# Learned estimates of DFT results for possibly hypothetical materials (not calculations)

| Crystal | Space group | Case | Method | Remark | Result |
|---|---|---|---|---|---|
| IrAc6I10 | #2 | - | ML-r2SCAN+rVV10 | - | bulk modulus 18.8 GPa |
| Al (001) coating on LiCl (110) | - | - | ML-r2SCAN+rVV10 with HSE06 band edges | - | electron barrier 3.80 eV |
| NbGa3Sr3Si2O14 | #150 | - | ML-DFT (r2SCAN) | - | shear modulus 49.0 GPa |
| As14Te15S71 glass (at.%) | - | - | an ML model of a learned potential | - | density 3.09 g/cm³ |
| Au2KSi | #194 | - | ML-DFT (r2SCAN) | - | shear modulus 19.4 GPa |
| Sr3Sb4As2Se18 | #4 | - | ML-r2SCAN+rVV10 | - | estimated band gap 1.13 eV |
| NiSe | P63/mmc | (0001) surface | ML-DFT (r2SCAN) | - | work function 5.39 eV |
| alpha-Cr | - | ruthenium dissolved at low concentration | ML-DFT (r2SCAN) | - | heat of solution from its element 0.41 eV |
| Cr (110)/1L-GeSe contact | - | - | ML-r2SCAN+rVV10 | - | unrelaxed work of separation 4.43 J/m² |
| TiNi2Cu | I4/mmm | - | ML-r2SCAN+rVV10 | - | estimated band gap 0.00 eV |
| Rh12In5Zn5Al9Mg4 | #111 | - | ML-DFT (r2SCAN) | - | plasma frequency 3.66 eV |
| Sb4Co | #12 | - | ML-DFT (r2SCAN) | - | estimated band gap 0.00 eV |
| HfLiNaO3 | #15 | - | ML-DFT (r2SCAN) | - | hole mass 2.39 m_e |
| Mg2OS | #122 | - | ML-hybrid DFT (HSE06) | - | energy of formation -2.04 eV per atom |
| Sn | R-3m | dilute Ni solute | ML-r2SCAN+rVV10 | - | heat of solution from its element 1.11 eV |
| Ge23Si6Te53Se18 glass (at.%) | - | - | ML-hybrid DFT (HSE06) | a learned potential made the glass | estimated gap without tail states 1.47 eV |